Calculated results with some random noise added

crystal	symmetry	case	theory	remark	result
4H-SiC	-	P on Si's site next to interstitial O	approximate HSE06	-	binding energy of the -1 complex 0.52 eV
SnO2	P42/mnm	Cu migration by the interstitial mechanism, rutile, charge +1	approximate r2SCAN	-	long-range migration barrier (along [0 0 1]) 0.31 eV
monoclinic HfO2	-	N on the O sublattice and substitutional Ti on the Hf site side by side	approximate HSE06	-	stabilization energy of the pair in N_O(-1) + Ti_Hf(0) → N_O–Ti_Hf(-1) 0.38 eV
InGaZnO4	P2/m	Al at a site normally held by Ga next to a vacancy on the In sublattice, an ordered alloy	approximate HSE06	the host may rearrange around Al_Ga–v_In(0); Al_Ga–v_In can rearrange into a lower defect; the host may rearrange around v_In(0)	binding energy of the neutral pair 0.3 eV
HfSiO4	I41/amd	N_O-Ti_Hf complex	approximate HSE06	-	charge-conserving binding energy for N_O(-1) + Ti_Hf(0) → N_O–Ti_Hf(-1) 0.38 eV
monoclinic ZrO2	-	Zn atom at an interstitial site, q = +2	approximate r2SCAN	-	energy barrier for diffusion (excluding formation) (within the (1 0 0) plane) 1.69 eV
hcp Ru	-	substitutional Zn on the Ru sublattice diffusing with a Ru vacancy	approximate r2SCAN	-	migration energy (in all three dimensions) 2.07 eV
diamond cubic Si	Fd-3m	complex of Co at an interstitial site and Ge occupying one Si site at nearest-neighbour separation	approximate HSE06	at or just beyond a band edge in HSE06	charge transition level (+1/0) below the conduction band minimum 0.07 eV